Machine-learning estimates, not calculations

Q: What does ML-predicted HSE06 give for Hf on In's site next to Zr on In's site in zinc-blende InP in F-43m?
A: The complex binding energy (neutral pair from neutral constituents, energy cost of separating the pair) is -0.29 eV.

Q: What does ML-HSE06 give for C on Si's site next to interstitial Cr in zinc-blende SiGe in F-43m (an ordered alloy) (remark: shallow levels aren't counted)?
A: The (+2/+1) CTL above the VBM is 0.03 eV.

Task: estimate the ML-HSE06 result for a complex of a Re substitutional on Sr and a Sr-site vacancy in tetragonal SrTiO3 in I4/mcm, no. 140 (remark: shallow levels aren't counted).
Answer: (+4/+2) CTL above the VBM 0.4 eV

Task: estimate the ML-HSE06 result for a complex of a Lu substitutional on Hf and a Mg substitutional on Hf in monoclinic HfO2.
Answer: complex binding energy (Fermi level at the host's own trapped hole's level, energy cost of separating the pair) 0.64 eV

Task: estimate the estimated HSE06 result for Ag on C's site next to interstitial Fe in C in Fd-3m.
Answer: complex binding energy ((Ag_{C}–Fe_{i})^0 from Ag_{C}^-1 + Fe_{i}^+1, energy cost of separating the pair) 4.18 eV

Task: estimate the ML-estimated HSE06 result for a complex of a Fe substitutional on Al and a Mn interstitial defect in 2H-AlN.
Answer: complex binding energy ((Fe_{Al}–Mn_{i})^+1 from Fe_{Al}^0 + Mn_{i}^+1, energy cost of separating the pair) 1.01 eV

Task: estimate the ML-estimated HSE06 result for Cu on Ga's site next to interstitial O in zinc-blende GaAs in F-43m (remark: shallow levels aren't counted).
Answer: (0/−1) CTL above the VBM 0.26 eV

Q: What does ML-predicted r2SCAN give for Mn_{i} migration in cuprite Cu2O in Pn-3m, no. 224 (singly positive)?
A: The migration barrier is 0.55 eV.

Q: What does ML-predicted HSE06 give for a complex of an I substitutional on O and a Si substitutional on Sn in tetragonal SnO?
A: The complex binding energy ((I_{O}–Si_{Sn})^+1 from I_{O}^+1 + Si_{Sn}^0, energy cost of separating the pair) is 0.3 eV.

Q: What does ML-estimated HSE06 give for a complex of a Li substitutional on In and a N interstitial defect in bixbyite In2O3 (remark: shallow levels aren't counted)?
A: The (0/−1) CTL above the VBM is 2.39 eV.

Q: What does ML-estimated HSE06 give for vacancy-mediated S diffusion on the F sublattice in orthorhombic YF3 in Pnma, no. 62 (doubly negative)?
A: The migration barrier is 2.29 eV.

Task: estimate the ML-predicted r2SCAN result for Ga_{i} migration in fluorite-type CaF2 in Fm-3m, no. 225 (singly negative).
Answer: migration barrier 0.76 eV

Task: estimate the ML-estimated HSE06 result for interstitial Mn next to interstitial Si in diamond cubic Si in Fd-3m (remark: shallow levels aren't counted).
Answer: (+1/0) CTL above the VBM 0.91 eV

Task: estimate the ML-HSE06 result for a complex of substitutional Bi and a K interstitial defect in diamond-cubic Ge in Fd-3m, no. 227 (remark: shallow levels aren't counted).
Answer: (+2/0) CTL above the VBM 0.62 eV

Q: What does ML-r2SCAN give for Zn_{i} migration in β-Si3N4 in P63/m, no. 176 (net charge 0)?
A: The migration barrier is 0.14 eV.

Q: What does ML-predicted r2SCAN give for Sn migration by the vacancy mechanism in NiSi2 in Fm-3m (fluorite-type, on Ni's site, paired with a vacancy of Ni)?
A: The migration barrier is 3.49 eV.

Task: estimate the ML-HSE06 result for a complex of a Sc substitutional on Si and a Cr interstitial defect in alpha-quartz SiO2 in P3221, no. 154.
Answer: complex binding energy ((Sc_{Si}–Cr_{i})^+1 from Sc_{Si}^-1 + Cr_{i}^+2, energy cost of separating the pair) 3.03 eV

Task: estimate the ML-estimated HSE06 result for a complex of a Be substitutional on Zn and a K interstitial defect in cubic ZnTe in F-43m, no. 216.
Answer: complex binding energy ((Be_{Zn}–K_{i})^+1 from Be_{Zn}^0 + K_{i}^+1, energy cost of separating the pair) 0.08 eV

Q: What does ML-predicted HSE06 give for In on La's site next to interstitial H in hexagonal La2O3 in P-3m1 (remark: shallow levels aren't counted)?
A: The (−1/−3) CTL above the VBM is 4.83 eV.

Task: estimate the ML-estimated HSE06 result for a complex of a Re substitutional on Zn and a Cu interstitial defect in wurtzite ZnO (remark: shallow levels aren't counted).
Answer: (+4/+3) CTL above the VBM 0.6 eV

Task: estimate the estimated HSE06 result for a complex of a Nb substitutional on Ga and a Ga self-interstitial in beta-Ga2O3 in C2/m, no. 12 (remark: shallow levels aren't counted).
Answer: (+3/+1) CTL above the VBM 3.6 eV

Q: What does ML-estimated HSE06 give for a complex of a Cd substitutional on In and a Cr interstitial defect in monoclinic InGaZnO4 in P2/m, no. 10 (an ordered alloy)?
A: The complex binding energy ((Cd_{In}–Cr_{i})^+2 from Cd_{In}^-1 + Cr_{i}^+3, energy cost of separating the pair) is 1.66 eV.

Task: estimate the surrogate r2SCAN result for Sn_{i} migration in 4H-SiC in P63mc, no. 186 (net charge +4).
Answer: migration barrier 3.55 eV

Task: estimate the estimated HSE06 result for interstitial H next to interstitial H in cubic Y2O3 in Ia-3 (remark: shallow levels aren't counted).
Answer: (0/−2) CTL above the VBM 4.08 eV

Q: What does ML-estimated HSE06 give for a complex of a Lu substitutional on B and a vanadium interstitial defect in h-BN in P63/mmc, no. 194 (remark: shallow levels aren't counted)?
A: The (+1/0) CTL below the CBM is 1.78 eV.

Q: What does ML-estimated HSE06 give for Se on O's site next to interstitial Be in HfZrO4 in Pc (an ordered alloy)?
A: The complex binding energy ((Se_{O}–Be_{i})^-4 from Se_{O}^-2 + Be_{i}^-2, energy cost of separating the pair) is 0.6 eV.

Task: estimate the estimated HSE06 result for a complex of a Ga substitutional on O and a N-site vacancy in sinoite (Si2N2O).
Answer: complex binding energy (neutral pair from neutral constituents, energy cost of separating the pair) 2.68 eV

Task: estimate the estimated HSE06 result for Li on Al's site next to Mg on Al's site in α-Al2O3 in R-3c.
Answer: complex binding energy (neutral pair from neutral constituents, energy cost of separating the pair) 0.87 eV

Q: What does surrogate r2SCAN give for B_{i} migration in zinc blende GaSb in F-43m, no. 216 (singly negative)?
A: The migration barrier is 0.72 eV.

Task: estimate the ML-HSE06 result for a vacancy of Mg next to a vacancy of O in MgO in Fm-3m.
Answer: complex binding energy ((V_{Mg}–V_{O})^-2 from V_{Mg}^-2 + V_{O}^0, energy cost of separating the pair) 0.02 eV

Q: What does ML-estimated HSE06 give for a complex of a C substitutional on N and a Ti substitutional on Ga in alpha-GaN?
A: The complex binding energy (Fermi level at the valence band maximum, energy cost of separating the pair) is -0.26 eV.

Q: What does ML-estimated HSE06 give for a complex of a Lu substitutional on W and a F interstitial defect in 2H-WS2 in P63/mmc, no. 194?
A: The complex binding energy ((Lu_{W}–F_{i})^-2 from Lu_{W}^-1 + F_{i}^-1, energy cost of separating the pair) is -0.01 eV.